Within ML-DFT (r2SCAN), Zr2Pd3 (space group Fmmm, no. 69) is found to have an unscreened plasma frequency of 3.5 eV.